A fitted model's guesses for real and hypothetical materials

We ran ML-r2SCAN+rVV10 on a single As ↔ Sb site swap in rhombohedral ordered GaSb<sub>0.25</sub>As<sub>0.75</sub> (R3m, no. 160) (charge: 0) and found that its antisite pair formation energy (nearby sites) is -0.33 eV. We ran an ML model of a dielectric-dependent hybrid+SOC on β-Al<sub>1.25</sub>In<sub>0.5</sub>Ga<sub>0.25</sub>O<sub>3</sub>/β-Al<sub>2</sub>O<sub>3</sub> grown on β-Al<sub>1.25</sub>In<sub>0.25</sub>Ga<sub>0.5</sub>O<sub>3</sub>(001) (remark: this method failed a lab check) and found that its ΔE<sub>c</sub> (β-Al<sub>2</sub>O<sub>3</sub> relative to β-Al<sub>1.25</sub>In<sub>0.5</sub>Ga<sub>0.25</sub>O<sub>3</sub>) is 1.45 eV. We ran ML-r2SCAN+rVV10 on a bilayer of Ca<sub>2</sub>N (remark: this method failed a lab check) and found that its interlayer separation energy is 0.504 J m-2. When monoclinic vanadyl arsenate (VO(AsO<sub>4</sub>)) (C2/c, no. 15) (at a temperature of 300 K) is calculated with ML-DFT-r2SCAN, the lattice thermal conductivity κ<sub>pure</sub> of isotopically pure material is 6.1 W/mK. When the fcc Pd(110)/L10 MnPt(101) interface is calculated with ML-r2SCAN+rVV10 (remark: this method failed a lab check), the work of interfacial separation is 3.64 J m-2. When the (101) surface of AgCu (P4/mmm) is calculated with ML-DFT-r2SCAN, the vacuum work function is 4.61 eV. We ran ML-DFT-PBEsol on tetragonal Ca<sub>2</sub>ZrRh<sub>2</sub> (I4/mmm, no. 139) and found that its ΔE<sub>f</sub> is -0.46 eV per atom. We ran ML-r2SCAN+rVV10 with HSE06 band edges on the TiO<sub>2</sub>(101) (I4<sub>1</sub>/amd)/β-Cs<sub>2</sub>SO<sub>4</sub>(010) heterojunction and found that its ΔE<sub>v</sub> (TiO<sub>2</sub> relative to Cs<sub>2</sub>SO<sub>4</sub>) is 0.16 eV. We ran ML-r2SCAN+rVV10 with HSE06 band edges on Pd(111) on Sr-ended SrHfO3(010) (orthorhombic perovskite structure) and found that its barrier height Φ<sub>Bn</sub> is 3.20 eV. We ran ML-r2SCAN+D3 on amorphous Si16Se45S39 (remark: a learned potential made the glass) and found that its estimated band gap (tail states excluded) is 2.10 eV. When Hf at infinite dilution in bcc niobium is calculated with ML-DFT-r2SCAN, the solution enthalpy referenced to the pure solute element is 0.28 eV. When the GaN–a-Ga<sub>0.8</sub>Be<sub>0.2</sub>O<sub>1.4</sub> interface is calculated with ML-r2SCAN with hybrid band edges (remark: a learned potential made the glass; this method failed a lab check), the conduction band offset (CBO, barrier for electrons) is 0.71 eV. We ran an ML model of a learned potential on amorphous Ge52Y34Al14 oxide and found that its mass density ρ<sub>m</sub> is 4.15 g/cm3. When rhombohedral Ba<sub>2</sub>IrAl<sub>2</sub> (R-3m, no. 166) is calculated with ML-DFT-r2SCAN (remark: without LO-TO splitting), the highest optical phonon frequency at Γ is 353 1/cm. We ran ML-HSE06+SOC on In<sub>0.4375</sub>Ga<sub>0.5625</sub>As/GaAs<sub>0.6875</sub>Sb<sub>0.3125</sub> grown on GaAs(001) (remark: this method failed a lab check) and found that its ΔE<sub>v</sub> (In<sub>0.4375</sub>Ga<sub>0.5625</sub>As relative to GaAs<sub>0.6875</sub>Sb<sub>0.3125</sub>) is -0.31 eV. We ran ML-r2SCAN with hybrid band edges on the 4H-SiC–a-TbPO<sub>4</sub> interface (remark: a learned potential made the glass; this method failed a lab check; 4f levels left out) and found that its conduction band offset (CBO, barrier for electrons) is 2.66 eV.